crystal & functional & remark & result \\
\hline
film of trigonal CaMg$_{2}$As$_{2}$(10$\bar{1}$1) on tetragonal BaHI(001) & ML-r2SCAN+rVV10 with HSE06 band edges & - & VBO (CaMg$_{2}$As$_{2}$ − BaHI) 2.3 eV \\
film of tetragonal CdZnTe$_{2}$(112) [zincblende (110)] on trigonal MgI$_{2}$(0001) & ML-r2SCAN+rVV10 with HSE06 band edges & - & VBO (CdZnTe$_{2}$ − MgI$_{2}$) 1.4 eV \\
Pnma Ca2SiO4(100) on F-43m InP(110) & ML-r2SCAN+rVV10 with HSE06 band edges & - & VBO (Ca$_{2}$SiO$_{4}$ − InP) -1.9 eV \\
film of tetragonal SnO$_{2}$(100) on cubic GeTe(100) & ML-r2SCAN+rVV10 with HSE06 band edges & - & VBO (SnO$_{2}$ − GeTe) -3.6 eV \\
film of hexagonal MoTe$_{2}$(0001) on orthorhombic ScAlN$_{2}$(110) [wurtzite (10-10)], fit 2 & ML-r2SCAN+rVV10 with HSE06 band edges & - & VBO (MoTe$_{2}$ − ScAlN$_{2}$) 0.3 eV \\
film of monoclinic Ca$_{3}$WO$_{6}$(001) on cubic SnF$_{3}$(100) & ML-r2SCAN+rVV10 with HSE06 band edges & - & VBO (Ca$_{3}$WO$_{6}$ − SnF$_{3}$) -0.6 eV \\
film of cubic ZnS(100) on cubic ZrOS(100), fit 2 & ML-r2SCAN+rVV10 with HSE06 band edges & - & VBO (ZnS − ZrOS) 0.4 eV \\
film of cubic CaS(100) on cubic TiPtGe(110) & ML-r2SCAN+rVV10 with HSE06 band edges & - & VBO (CaS − TiPtGe) -2.2 eV \\
film of rhombohedral GeTe(11$\bar{2}$0) on rhombohedral CaMgC$_{2}$O$_{6}$(10$\bar{1}$1) & ML-r2SCAN+rVV10 with HSE06 band edges & - & VBO (GeTe − CaMgC$_{2}$O$_{6}$) 3.8 eV \\
film of cubic SrO(100) on cubic Sc$_{2}$O$_{3}$(110) & ML-r2SCAN+rVV10 with HSE06 band edges & - & VBO (SrO − Sc$_{2}$O$_{3}$) 0.4 eV \\
film of cubic NaCl(100) on cubic BN(110) & ML-r2SCAN+rVV10 with HSE06 band edges & - & VBO (NaCl − BN) 0.1 eV \\
film of rhombohedral BaTiO$_{3}$(11$\bar{2}$0) on rhombohedral KErS$_{2}$(10$\bar{1}$4) & ML-r2SCAN+rVV10 with HSE06 band edges & 4f levels left out & VBO (BaTiO$_{3}$ − KErS$_{2}$) -2.4 eV \\
film of cubic C(110) on tetragonal BaTiO$_{3}$(100) & ML-r2SCAN+rVV10 with HSE06 band edges & - & VBO (C − BaTiO$_{3}$) 1.4 eV \\
R-3c TeO3(01-12) on Pa-3 SrN2O6(100), fit 2 & ML-r2SCAN+rVV10 with HSE06 band edges & - & VBO (TeO$_{3}$ − SrN$_{2}$O$_{6}$) -0.4 eV \\
film of orthorhombic YAlO$_{3}$(100) on cubic ZnSe$_{2}$(110) & ML-r2SCAN+rVV10 with HSE06 band edges & - & VBO (YAlO$_{3}$ − ZnSe$_{2}$) -2.9 eV \\
I-43d Bi4Ge3O12(100) on Ia-3 Tm2O3(110) & ML-r2SCAN+rVV10 with HSE06 band edges & 4f levels left out & VBO (Bi$_{4}$Ge$_{3}$O$_{12}$ − Tm$_{2}$O$_{3}$) 0.0 eV \\